# Machine-learning estimates for possibly hypothetical materials (not first-principles results)

Formula & Space group & Theory & Mean sound speed [km/s] \\
\hline
tetragonal CaMn$_{2}$B$_{2}$ & I4/mmm & ML-r2SCAN & 4.5 \\
orthorhombic Sc$_{2}$Zn$_{3}$In & Fmmm & ML-r2SCAN & 3.4 \\
BaAu8Al4 & I4/mmm & ML-r2SCAN & 1.6 \\
tetragonal Cr$_{7}$Ru$_{2}$C$_{7}$O$_{12}$ & I4$_{1}$/a & ML-r2SCAN+U & 4.0 \\
NbPd4Au & Pmmm & ML-r2SCAN & 2.6 \\
Sc6Ti10C5N11 & R-3m & ML-r2SCAN & 7.0 \\
triclinic P$_{18}$H$_{20}$As$_{4}$O$_{8}$ & P$\bar{1}$ & ML-r2SCAN+rVV10 & 1.9 \\
Ca2In3Ir2Ga & Cm & ML-r2SCAN & 2.1 \\
monoclinic Sc$_{7}$Al$_{17}$Fe$_{13}$Pd$_{14}$ & Pm & ML-r2SCAN & 3.3 \\
La4P2GeS & P2/m & ML-r2SCAN+rVV10 & 3.1 \\
tetragonal Zr$_{5}$Ti$_{4}$Fe$_{8}$As$_{8}$P & P$\bar{4}$ & ML-r2SCAN+rVV10 & 3.7 \\
Sc6NiGa2 & P-62m & ML-r2SCAN & 3.5 \\
Sc2SnAs & Pmmn & ML-r2SCAN & 3.1 \\
YSc3Ti & P21/m & ML-r2SCAN & 3.2 \\
trigonal NaGaO$_{2}$ & P$\bar{3}$m1 & ML-r2SCAN & 4.4 \\
rhombohedral P$_{3}$Ru$_{3}$Rh$_{2}$PbF$_{3}$ & R3 & ML-r2SCAN & 2.6 \\